Neural-network predictions for known or invented materials (not simulated directly):

At the ML-r²SCAN level, the (20-1) surface of Cs(ClO3)2 [C2/c] shows a WF of 5.96 eV.

According to ML-r²SCAN, a trigonal Ni6Pd8In(0001) slab [P-3, trigonal] has a WF of 4.70 eV.

According to ML-r2SCAN+rVV10, the (051) surface of Sr2CaYBi4 [Imm2] has a WF of 3.77 eV.

At the ML-r²SCAN level, a tetragonal Nb4MnP(112) slab [I422, tetragonal] shows a WF of 3.76 eV.

According to ML-r2SCAN+rVV10, a trigonal Cs2PtAu(01-12) slab [P-3m1, trigonal] has a WF of 1.89 eV.

At the ML-r²SCAN level, the (101) surface of LaRhGa11 [C2/m] shows a WF of 4.09 eV.

According to ML-r²SCAN, the (021) surface of Hf2TeO [Cmmm] has a WF of 3.59 eV.

At the ML-r²SCAN level, a trigonal Mg5Fe2Ag5B2(0001) slab [P-3m1, trigonal] shows a WF of 4.00 eV.

According to ML-r2SCAN+rVV10, an orthorhombic Ba2RhSb(102) slab [Amm2, orthorhombic] has a WF of 2.56 eV.

According to ML-r²SCAN, a hexagonal Ti5P3(11-22) slab [P6_3/mcm, hexagonal] has a WF of 3.81 eV.

According to ML-r²SCAN, the (20-21) surface of YbMn2Sb2 [P-3m1] has a WF of 3.74 eV.

According to ML-r²SCAN, a tetragonal V2Tc2Si(103) slab [I4/mmm, tetragonal] has a WF of 4.38 eV.